Surrogate-model predictions

Br-doped Ta at 900 K; ML-DFT (r2SCAN); intergranular segregation free energy: -1.52 eV
O in Ag at 600 K; ML-DFT (r2SCAN); intergranular segregation free energy: -0.36 eV
O-doped W at 400 K; ML-DFT (r2SCAN); intergranular segregation free energy: -3.13 eV
Bi in Ru at 900 K; ML-DFT (r2SCAN); intergranular segregation free energy: -1.02 eV